{"formula": "Pa-3 SrN2O6(111) on P-3m1 CaMg2As2(0001)", "xc": "ML-r²SCAN+rVV10 with HSE06 band edges", "valence band lineup (SrN2O6 measured from CaMg2As2) [eV]": -5.28}
{"formula": "Al1 Fe18 Mo3", "sg": "P-3", "xc": "ML-r²SCAN", "resistivity ρ at 300 K [micro-ohm cm]": 59}
{"formula": "LiBS3", "sg": "Pnma", "xc": "ML-r²SCAN+rVV10", "electron effective mass m* [m₀]": 0.87}
{"formula": "film of FeRu on a-ZrO2", "xc": "ML-r²SCAN", "remark": "a learned potential made the glass", "unrelaxed W_sep [J/m²]": 2.12}
{"formula": "I2 Sn2 Te1", "sg": "P21/m", "case": "interstitial Na atom", "xc": "an ML model of the study of a defect (r²SCAN+rVV10, against HSE06's band edges)", "remark": "further charges may be stable", "ΔEf of the defect at midgap under optimal growth conditions for its formation [eV]": 0.72}
{"formula": "amorphous Y65Co19Ga16 oxide", "xc": "ML-r²SCAN", "remark": "a learned potential made the glass", "static k value": 17.4}
{"formula": "(110)-oriented chalcopyrite ZnSiSb2 surface", "case": "from the bulk band edges", "xc": "ML-r²SCAN", "IP [eV]": 4.71}
{"formula": "(10-10)-oriented Al1 C3 V4 surface", "sg": "P63/mmc", "xc": "an ML model of the study of adsorption in HSE06 (starting from r²SCAN's structures)", "E_ads(O) from HSE06 [eV]": -1.67}